Estimates, from a fitted model

ML-estimated Debye temperature [K]
cubic HfIrSc (No. 229) | 220
Ti3Al2HgN | 440
Ca$_4$Cl$_2$Cu$_6$Ge$_6$O$_{21}$ | 400
hexagonal CoC$_6$ (No. 191) | 770
HfYIr | 200
EuPt2Bi2 | 140
GdIr$_{13}$ | 340
Na$_{0.4}$Ca$_{0.6}$Co$_3$Ru$_4$O$_{12}$ | 520